amorphous SiO2/HfO2 interface modified by an oxide layer of 50 at.% Pr and 50 at.% U on a cation basis / ML-DFT-r2SCAN (remark: a learned potential made the glass; this method failed a lab check; the HfO2 is largely crystalline) / V_th shift -0.30 V
amorphous SiO2/HfO2 interface modified by an oxide layer of 50 at.% Sr and 50 at.% Zr on a cation basis / ML-DFT-r2SCAN (remark: a learned potential made the glass; this method failed a lab check; the HfO2 is largely crystalline) / V_th shift -0.69 V
amorphous SiO2/HfO2 with an oxide layer of 75% Po and 25% Ga / ML-DFT-r2SCAN (remark: a learned potential made the glass; this method failed a lab check; the HfO2 is largely crystalline) / V_th shift -0.72 V
amorphous SiO2/HfO2 interface modified by an oxide layer of 75 at.% Tb and 25 at.% Gd on a cation basis / ML-DFT-r2SCAN (remark: a learned potential made the glass; this method failed a lab check; the HfO2 is largely crystalline) / V_th shift -0.42 V
amorphous SiO2/HfO2 with an oxide layer of 50% Ta and 50% Mo / ML-DFT-r2SCAN (remark: a learned potential made the glass; this method failed a lab check; the HfO2 is largely crystalline) / V_th shift -0.29 V
amorphous SiO2/HfO2 interface modified by an oxide layer of 75 at.% Li and 25 at.% Nd on a cation basis / ML-DFT-r2SCAN (remark: a learned potential made the glass; this method failed a lab check; the HfO2 is largely crystalline) / V_th shift -0.80 V
amorphous SiO2/HfO2 interface modified by an oxide layer of 50 at.% In and 50 at.% Sr on a cation basis / ML-DFT-r2SCAN (remark: a learned potential made the glass; this method failed a lab check; the HfO2 is largely crystalline) / V_th shift -0.78 V
amorphous SiO2/HfO2 interface with 3.6×10¹⁴ cations per cm² (50% La, 50% Ti) added as an oxide layer / ML-DFT-r2SCAN (remark: a learned potential made the glass; this method failed a lab check; the HfO2 is largely crystalline) / V_th shift -0.35 V
amorphous SiO2/HfO2 with an oxide layer of 50% Tc and 50% Zr / ML-DFT-r2SCAN (remark: a learned potential made the glass; this method failed a lab check; the HfO2 is largely crystalline) / V_th shift -0.20 V
amorphous SiO2/HfO2 interface modified by an oxide layer of 75 at.% Ca and 25 at.% W on a cation basis / ML-DFT-r2SCAN (remark: a learned potential made the glass; this method failed a lab check; the HfO2 is largely crystalline) / V_th shift -0.67 V
amorphous SiO2/HfO2 with an oxide layer of 75% Ta and 25% Sc / ML-DFT-r2SCAN (remark: a learned potential made the glass; this method failed a lab check; the HfO2 is largely crystalline) / V_th shift -0.12 V
amorphous SiO2/HfO2 interface with 10.9×10¹⁴ cations per cm² (50% Th, 50% W) added as an oxide layer / ML-DFT-r2SCAN (remark: a learned potential made the glass; this method failed a lab check; the HfO2 is largely crystalline) / V_th shift -0.28 V
amorphous SiO2/HfO2 interface with 10.9×10¹⁴ cations per cm² (50% Dy, 50% In) added as an oxide layer / ML-DFT-r2SCAN (remark: a learned potential made the glass; this method failed a lab check; the HfO2 is largely crystalline) / V_th shift -0.25 V
amorphous SiO2/HfO2 interface modified by an oxide layer of 75 at.% Gd and 25 at.% La on a cation basis / ML-DFT-r2SCAN (remark: a learned potential made the glass; this method failed a lab check; the HfO2 is largely crystalline) / V_th shift -0.51 V
amorphous SiO2/HfO2 with an oxide layer of 75% Sr and 25% Cs / ML-DFT-r2SCAN (remark: a learned potential made the glass; this method failed a lab check; the HfO2 is largely crystalline) / V_th shift -1.44 V
amorphous SiO2/HfO2 interface modified by an oxide layer of 75 at.% Eu and 25 at.% La on a cation basis / ML-DFT-r2SCAN (remark: a learned potential made the glass; this method failed a lab check; the HfO2 is largely crystalline) / V_th shift -0.46 V